Surrogate-model predictions

crystal, space group, case, method, remark, result
C, #227, Ni_i–Na_i complex, ML-HSE06, shallow levels aren't counted, transition level below conduction band (+1/0) 2.15 eV
GaAs, -, Se_As–Na_Ga complex, ML-predicted HSE06, shallow levels aren't counted, transition level below conduction band (0/-1) 1.28 eV
alpha-quartz SiO2, P3221, Mg on Si's site next to interstitial C, ML-estimated HSE06, shallow levels aren't counted, transition level below conduction band (+2/+1) 6.79 eV
monoclinic HfO2, #14, Cr_i–Co_i complex, estimated HSE06, shallow levels aren't counted, transition level below conduction band (+1/0) 1.6 eV
AlN, -, C_i–Fe_Al complex, ML-predicted HSE06, shallow levels aren't counted, transition level below conduction band (-1/-2) 1.3 eV
ZnO, -, Cr_i–Al_Zn complex, ML-predicted HSE06, shallow levels aren't counted, transition level below conduction band (+4/+3) 2.4 eV